Surrogate-model predictions

trigonal MgO2H2 (0001) on an orthorhombic CaSc2O4 (100) substrate | surrogate r²SCAN+rVV10 | separation work 0.86 J/m²
orthorhombic Pd3S (001) on a Mn5Si3-type Ti5Si3 (10-11) substrate | surrogate r²SCAN+rVV10 | separation work 4.28 J/m²
cubic GeTe (110) on a rhombohedral KNdS2 (10-14) substrate | surrogate r²SCAN+rVV10 | separation work 0.45 J/m²
face-centered cubic Pt (100) on a MgCu2-type ZrW2 (111) substrate | surrogate r²SCAN+rVV10 | separation work 6.67 J/m²
orthorhombic Cu3Sn (100) on a monoclinic Pt3Si (11-1) substrate | surrogate r²SCAN+rVV10 | separation work 3.05 J/m²
Cu3Au-type VIr3 (111) on a hexagonal AlN (0001)B substrate | surrogate r²SCAN+rVV10 (remark: this method failed a lab check: work of separation) | separation work 2.78 J/m²
Ama2 Sr2GeSe4(010) on P2/c MgWO4(110) | surrogate r²SCAN+rVV10 | separation work 0.68 J/m²
hexagonal MgTe (10-10) on a monoclinic BiO2 (111) substrate | surrogate r²SCAN+rVV10 | separation work 1.55 J/m²
hexagonal TaSi2 (10-10) on a face-centered cubic Pt (111) substrate | surrogate r²SCAN+rVV10 | separation work 4.68 J/m²
hexagonal La (0001) on a B2 NdZn (111) substrate | surrogate r²SCAN+rVV10 | separation work 2.07 J/m²
CuAu-type NbIr (101) on a hexagonal NbN (10-10) substrate | surrogate r²SCAN+rVV10 | separation work 3.44 J/m²
Sr(111) on MgWO4(−111) (wolframite structure) | surrogate r²SCAN+rVV10 (remark: this method failed a lab check: a work of adhesion's change between two substrates) | ideal work of separation (W_sep) 1.32 J/m²
hexagonal TiSe (10-10) on a cubic LaPb3 (110) substrate | surrogate r²SCAN+rVV10 | separation work 1.15 J/m²
tetragonal Mo2N (100) on a WC-type ZrTe (11-20) substrate | surrogate r²SCAN+rVV10 | separation work 2.05 J/m²
hexagonal Ru (10-11) on a cubic NbC (100) substrate | surrogate r²SCAN+rVV10 | separation work 3.78 J/m²
cubic TiN (100) on a hexagonal LaGa2 (0001) substrate | surrogate r²SCAN+rVV10 | separation work 1.47 J/m²
P63mc BeO(11-20) on F-43m CdSe(110) | surrogate r²SCAN+rVV10 | separation work 0.23 J/m²
Pm-3m TmIn3(110) on R-3c InF3(01-12) | surrogate r²SCAN+rVV10 (remark: this method failed a lab check: work of separation) | separation work 2.08 J/m²
hexagonal MnSb (10-11) on a tetragonal Sn (110) substrate | surrogate r²SCAN+rVV10 | separation work 1.48 J/m²
hexagonal CuS (0001) on a rhombohedral Zr3O (0001) substrate | surrogate r²SCAN+rVV10 | separation work 4.78 J/m²
La(111) on MoB2(01−12) (rhombohedral MoB2 structure) | surrogate r²SCAN+rVV10 (remark: this method has passed no lab check, and failed one on pairs that react) | ideal work of separation (W_sep) 3.23 J/m²
orthorhombic Ta5B6 (010) on a rhombohedral Ca2AsI (10-14) substrate | surrogate r²SCAN+rVV10 (remark: this method failed a lab check: work of separation) | separation work 1.38 J/m²
cubic LaSe (100) on a cubic ScPtSb (100) substrate | surrogate r²SCAN+rVV10 (remark: this method failed a lab check: work of separation) | separation work 1.76 J/m²
face-centered cubic Pd (111) on a γ-KNO3 (11-20) substrate | surrogate r²SCAN+rVV10 (remark: this method failed a lab check: work of separation) | separation work 0.57 J/m²
C2/m CuAl(001) on Fm-3m PbS(100) | surrogate r²SCAN+rVV10 (remark: this method failed a lab check: work of separation) | separation work 1.37 J/m²
rhombohedral B13C2 (01-15) on a tetragonal Ba2Nb5O9 (001) substrate | surrogate r²SCAN+rVV10 | separation work 2.09 J/m²
hexagonal CuScO2 (10-10) on a hexagonal InN (11-20) substrate | surrogate r²SCAN+rVV10 | separation work 0.85 J/m²
trigonal Ti6O (0001) on a cubic TmAu (111) substrate | surrogate r²SCAN+rVV10 | separation work 3.3 J/m²
Rh (111)/Ta-terminated TaN (10−11) (tungsten carbide type) interface | surrogate r²SCAN+rVV10 (remark: this method has passed no lab check, and failed one on pairs that react) | ideal work of separation (W_sep) 5.15 J/m²
tetragonal MoSi2 (001) on a triclinic HfZrO4 (001) [baddeleyite (001)] substrate | surrogate r²SCAN+rVV10 (remark: this method failed a lab check: work of separation) | separation work 1.77 J/m²
Pm-3m YZn(110) on Fm-3m LaS(100) | surrogate r²SCAN+rVV10 | separation work 1.2 J/m²
Pm-3m VRh3(110) on Pm-3m PbTiO3(110) | surrogate r²SCAN+rVV10 (remark: this method failed a lab check: work of separation) | separation work 2.96 J/m²